ML estimates for materials that may not exist.

According to ML-r²SCAN+rVV10 with HSE06 band edges, CuPd(110) on magnesium orthosilicate (100) has a φBn of 3.84 eV.

According to ML-r2SCAN, amorphous SiO2/HfO2 with an oxide layer of 75% Ti and 25% Na (remark: a learned potential made the glass; this method failed a lab check; the HfO2 is largely crystalline) has a threshold voltage shift of -0.597 V.

According to ML-r2SCAN, the (100) surface of TlAg16Ga7B8O32 [I-4] (from the bulk band edges) has an ionization energy of 5.83 eV.

At the ML-r²SCAN+U level, TlMnV2O8 [P-1] shows an effective mass of holes of 6.8 mₑ.

According to ML-r2SCAN, AuIr2HfMg2 [P4/mmm] has a predicted energy band gap of 0.00 eV.

According to ML-HSE06, CaPu4Zn3Sb4N4 [R3m] has a predicted energy band gap of 0.00 eV.

At the ML-r2SCAN level, Ga as a dilute alloying solute in A15 W shows a solution energy relative to the elemental solute of 0.50 eV.

According to ML-r2SCAN, GaGe3N5 [P63/mmc] has a shear modulus G of 80 GPa.

At the ML-r2SCAN level, RhCuIn2Al2Ti2 [I4mm] shows a ħω_p of 2.85 eV.

According to ML-r²SCAN+rVV10 on a learned potential's paths, Cu_i migration in Cu2CdDy3Ca3O9 [P-1] (ion charge: 1, path: the easiest) has a migration barrier Em of 0.38 eV.

At the ML-HSE06 + SOC level, the junction between In0.5Ga0.5As0.125Sb0.875 and InAs0.6875P0.3125, (001) orientation, at the in-plane lattice constant of In0.875Al0.125As (remark: this method failed a lab check) shows a CBM of InAs0.6875P0.3125 relative to In0.5Ga0.5As0.125Sb0.875 of -0.54 eV.

According to ML-r²SCAN+rVV10 with HSE06 band edges, fcc silver(111)/tetragonal CuBSe2(103) (remark: this method failed a lab check) has a φBn of 1.54 eV.

According to ML-r2SCAN, Cu8Gd [Fm-3c] has a shear modulus G of 43.3 GPa.

According to ML-r²SCAN+rVV10, HfAuKTe3 [P2_1/m] (remark: without LO-TO splitting) has an ω_max(Γ) of 174 cm^-1.

At the ML-r²SCAN+rVV10 with HSE06 band edges level, titanium nitride (001) on corundum-type indium oxide (01−12) shows a φBn of -0.65 eV.

At the ML-r²SCAN+rVV10 with HSE06 band edges level, hexagonal aluminum diboride (10-11)/orthorhombic calcium zirconate (010), coincidence cell 2 (remark: this method failed a lab check) shows a φBn of 1.55 eV.

At the ML-r²SCAN+U level, Tl3LiP2O8 [P-1] shows a formation energy per atom of -2.07 eV atom⁻¹.

At the ML-r²SCAN+rVV10 level, amorphous SiN1.381 (density 2.426 g/cm³) (remark: a learned potential made the glass) shows an E of 262 GPa.

According to ML-r²SCAN, from the Fermi surface, LaRh2Ga3 [Cmcm] has an average plasma frequency ωp of 3.77 eV.

At the ML-r²SCAN+U level, Hf2Ti3W(AsO4)6 [R3] shows an effective mass of holes of 17.6 mₑ.

According to ML-r2SCAN, Ga2Au8Cu3 [Ama2] has a ħω_p of 6.03 eV.

According to ML-r²SCAN+rVV10, amorphous Al43Zn42Ga15 oxide (remark: a learned potential made the glass) has a density ρ of 4.30 g/cm3.

According to ML-r²SCAN+rVV10 with HSE06 band edges, monolayer InSe on HfTe2 (remark: this method failed a lab check) has a φBn of 0.81 eV.

At the ML-r2SCAN level, Ti3HfC4 [Cmmm] shows an electron-phonon resistivity at 300 K of 14.0 μΩ cm.